# Predictions of a model fitted to DFT for materials that may not exist (not calculations)

With ML-PBEsol+U, we obtain for AgSeO4 (P2_1/c) a static ε_r of 10.5.
With ML-r2SCAN, we obtain for AgCd2GaSCl3 (110) (P-1) a surface energy per unit area of 0.17 J m⁻².
Calculations on non-crystalline Nb0.5K0.38Ta0.12O1.74 with ML-r²SCAN with HSE06's shift (remark: a learned potential made the glass; this method failed a lab check) yield a predicted band gap energy by the Tauc method of 4.43 eV.
With ML-r²SCAN+rVV10, we obtain for the cubic PtIn2(111)/LaSi2(001) [I4_1/amd] interface (remark: this method failed a lab check) a work of separation per unit area of 1.62 J m⁻².